ML-estimated elastic constant c44 of CaRe3 at 300 K: 55 GPa
ML-estimated atomic volume of Ba3InSe4Br0.05Cl0.95 at 300 K: 30.4 Å³
ML-estimated band gap of AgP2SbSe6 at 300 K: 1.59 eV
ML-estimated total thermal conductivity of As0.4P0.6 at 300 K: 13.2 W m⁻¹ K⁻¹
ML-estimated volume modulus of KBa3H7 at 300 K: 32.2 gigapascals
ML-estimated shear modulus of Mg6SiGe2RuC at 300 K: 68 GPa
ML-estimated band gap of BaFeSO at 300 K: 1.45 eV
ML-estimated static relative permittivity of CsNdNb2Se7 at 300 K: 21.2